# Learned estimates of DFT results for materials that may not exist (not first-principles results)

ML-r²SCAN predicts that SrIr3P2 in C2/m has a rms Fermi velocity of 3.27 ×10⁵ m/s.

ML-r²SCAN gives calcium zirconium hexafluoride (CaZrF<sub>6</sub>) in Cmme a strongest infrared line's intensity of 749 km/mol.

ML-r²SCAN+U predicts that Mo<sub>4</sub>Fe<sub>7</sub>Ca<sub>2</sub>S<sub>6</sub>O<sub>18</sub> in P1 has a distance to the next valence band of its spin of 0.152 eV.

ML-r²SCAN gives Ag<sub>2</sub>La<sub>2</sub>Se<sub>3</sub>S in Cm a predicted gap slope with log volume of 0.13 eV.